Calculated results with some random noise added

* zinc-blende InP, N on the P site paired with a H interstitial: approximate HSE06 binding energy (attraction positive) for N_P(0) + H_i(+1) → N_P–H_i(+1) 1.81 eV